Surrogate-model predictions

Calculations on a film of ZnSe(111)A on RbDyO₂(10-14) with surrogate r2SCAN+rVV10 yield a work of separation of 0.65 J/m².
Calculations on a film of BaO(100) on NaLuS₂(10-14) with surrogate r2SCAN+rVV10 yield a work of separation of 1.23 J/m².